# Approximate values from a learned model (not first-principles results)

When amorphous germanium-antimony-sulfur (39 at.% Ge, 21 at.% Sb and 40 at.% S) is calculated with an ML model of a learned potential, the ρ is 4.2 g/cm3. When amorphous silicon lanthanum oxide (La/(Si+La) = 0.14) is calculated with an ML model of a learned potential, the ρ is 2.7 g/cm3. We ran an ML model of a learned potential on a-Ti15.3La13.5Si6.8O64.4 and found that its ρ is 4.9 g/cm3. We ran an ML model of a learned potential on amorphous arsenic-antimony-selenium (36 at.% As, 26 at.% Sb and 38 at.% Se) and found that its ρ is 5.0 g/cm3. When a-Si23Al9.4Ti2.4O65.1 is calculated with an ML model of a learned potential, the ρ is 2.3 g/cm3. We ran an ML model of a learned potential on a-Si27.8Ti6.5O59.8N5.9 and found that its ρ is 2.5 g/cm3. When a-Mg16.1Al14.4Sc7.2Si4.7O57.7 is calculated with an ML model of a learned potential, the ρ is 3.0 g/cm3. We ran an ML model of a learned potential on amorphous gallium-germanium-selenium (12 at.% Ga, 27 at.% Ge and 61 at.% Se) and found that its ρ is 4.4 g/cm3. We ran an ML model of a learned potential on amorphous gallium-germanium-tellurium-selenium (14 at.% Ga, 17 at.% Ge, 57 at.% Te and 12 at.% Se) and found that its ρ is 5.2 g/cm3. When amorphous arsenic-antimony-tellurium (21 at.% As, 17 at.% Sb and 62 at.% Te) is calculated with an ML model of a learned potential, the ρ is 5.8 g/cm3. When amorphous gallium-silicon-tellurium-selenium-sulfur (14 at.% Ga, 34 at.% Si, 30 at.% Te, 8 at.% Se and 14 at.% S) is calculated with an ML model of a learned potential, the ρ is 3.8 g/cm3. We ran an ML model of a learned potential on a-Si20.8Y11.5La3.6O64.2 and found that its ρ is 3.7 g/cm3. We ran an ML model of a learned potential on amorphous gallium-germanium-silicon-sulfur (52 at.% Ga, 4 at.% Ge, 36 at.% Si and 8 at.% S) and found that its ρ is 4.2 g/cm3. We ran an ML model of a learned potential on amorphous Si85Ti8Mg7 oxynitride with 36% N and found that its ρ is 2.7 g/cm3. When amorphous germanium-tellurium-selenium (48 at.% Ge, 23 at.% Te and 29 at.% Se) is calculated with an ML model of a learned potential, the ρ is 5.0 g/cm3. We ran an ML model of a learned potential on a-Al24.1Si16.7O38.5N20.7 and found that its ρ is 2.8 g/cm3. We ran an ML model of a learned potential on amorphous Ge33Ga15Te36Se16 and found that its ρ is 5.1 g/cm3. We ran an ML model of a learned potential on amorphous arsenic-antimony-selenium-sulfur (39 at.% As, 16 at.% Sb, 15 at.% Se and 30 at.% S) and found that its ρ is 4.1 g/cm3. When amorphous gallium-germanium-arsenic-selenium-sulfur (9 at.% Ga, 4 at.% Ge, 28 at.% As, 28 at.% Se and 31 at.% S) is calculated with an ML model of a learned potential, the ρ is 3.7 g/cm3. When amorphous silicon-arsenic-antimony-selenium (25 at.% Si, 14 at.% As, 51 at.% Sb and 10 at.% Se) is calculated with an ML model of a learned potential, the ρ is 5.0 g/cm3. We ran an ML model of a learned potential on amorphous germanium-arsenic-tellurium-sulfur (7 at.% Ge, 44 at.% As, 43 at.% Te and 6 at.% S) and found that its ρ is 5.0 g/cm3. When a-Al19.9Si10.4Mg9.6O60.2 is calculated with an ML model of a learned potential, the ρ is 2.7 g/cm3. We ran an ML model of a learned potential on a-Al25.8La8.6Si4.7O60.9 and found that its ρ is 3.8 g/cm3. When amorphous silicon-arsenic-antimony-tellurium (9 at.% Si, 4 at.% As, 8 at.% Sb and 79 at.% Te) is calculated with an ML model of a learned potential, the ρ is 5.5 g/cm3. We ran an ML model of a learned potential on a-Ge23.7Ta9.2O60.4N6.7 and found that its ρ is 4.6 g/cm3. When amorphous Si74Al15Ti7Mg4 oxide is calculated with an ML model of a learned potential, the ρ is 2.3 g/cm3. When a-Al16.9Ta10.3Si7.2O65.6 is calculated with an ML model of a learned potential, the ρ is 4.3 g/cm3. When a-Si24.1Sr10.2Y6.5O41.5N17.8 is calculated with an ML model of a learned potential, the ρ is 3.6 g/cm3. We ran an ML model of a learned potential on amorphous Si44Mg29Al27 oxide and found that its ρ is 2.6 g/cm3. When amorphous arsenic-antimony-sulfur (54 at.% As, 15 at.% Sb and 31 at.% S) is calculated with an ML model of a learned potential, the ρ is 4.1 g/cm3. We ran an ML model of a learned potential on a-Al25.2Ta6.2Si5.1O63.5 and found that its ρ is 3.9 g/cm3. When a-Si27.2Ti10O39.6N23.2 is calculated with an ML model of a learned potential, the ρ is 2.9 g/cm3.